These calculated values have been blurred a little, so none is exact

{"compound": "zinc-blende GaSb", "system": "Be_Ga with a neighbouring V_Ga in the -4 charge state", "method": "approximate r2SCAN", "remark": "The guest and the vacancy have formal charges of one sign, so they may repel, and be kept together only by the definition", "long-range migration barrier (in all three dimensions) [eV]": 1.86}
{"compound": "La2O3", "space_group": "P-3m1", "system": "Cu atom at an interstitial site in charge state +1, hexagonal", "method": "approximate r2SCAN", "migration energy (within the (0 0 1) plane) [eV]": 0.05}
{"compound": "SiGe", "system": "C_int [0], ordered zinc-blende", "method": "approximate HSE06", "hopping barrier for long-range diffusion (in all three dimensions) [eV]": 0.9}
{"compound": "Y2O3", "space_group": "Ia-3", "system": "interstitial Zn atom [0], bixbyite", "method": "approximate r2SCAN", "remark": "In r2SCAN a form with the displaced host atom further from the guest, or the host further rearranged, lies up to 0.4 eV below the lowest compact form", "rate-limiting migration barrier (in all three dimensions) [eV]": 0.19}
{"compound": "TiO2", "space_group": "P42/mnm", "system": "H migration by the interstitial mechanism, rutile, charge +1", "method": "approximate r2SCAN", "remark": "The test that the top is a first-order saddle didn't settle", "long-range migration barrier (along [0 0 1]) [eV]": 0.13}
{"compound": "SiC", "system": "As_Si-V_Si pair carrying total charge -2, 4H, unpaired electrons: 1", "method": "approximate HSE06", "energy barrier for diffusion (excluding formation) (within the (0 0 1) plane) [eV]": 2.81}
{"compound": "LaAlO3", "system": "N(i)(-1), rhombohedral", "method": "approximate r2SCAN", "migration energy (in all three dimensions) [eV]": 1.17}
{"compound": "quartz-type GeO2", "system": "interstitial Mg carrying total charge +2", "method": "approximate r2SCAN", "migration barrier (along [0 0 1]) [eV]": 0.47}
{"compound": "Cu", "system": "C interstitial, fcc", "method": "approximate r2SCAN", "migration barrier (in all three dimensions) [eV]": 0.82}
{"compound": "ZnSe", "space_group": "F-43m", "system": "-1 state of As_int, zinc-blende", "method": "approximate r2SCAN", "remark": "In r2SCAN, at the highest saddle, a mostly filled level lies 0.18 eV above the host's conduction edge, so with that method's gap the defect may not hold this charge there", "rate-limiting migration barrier (in all three dimensions) [eV]": 0.27}
{"compound": "Ge", "system": "W interstitial [0], diamond-cubic", "method": "approximate HSE06", "remark": "At the highest saddle the closed shell isn't the lowest electronic state; If the spin changes on the way, to 2 unpaired electrons, the barrier in r2SCAN in the smaller cell could be as low as 0.76 eV; If the spin changes on the way, to 4 unpaired electrons, the barrier in r2SCAN in the smaller cell could be as low as 0.84 eV", "migration energy (in all three dimensions) [eV]": 1.42}
{"compound": "CaF2", "system": "+5 state of interstitially diffusing P, fluorite-type", "method": "approximate HSE06", "remark": "7 of the search's elastic bands or relaxations gave no result, which could hide a lower path; In r2SCAN a form with the displaced host atom further from the guest, or the host further rearranged, lies up to 0.1 eV below the lowest compact form; In r2SCAN the search met a form with two or more host atoms on other elements' sites, 2.6 eV under the path's top", "migration barrier (in all three dimensions) [eV]": 2.29}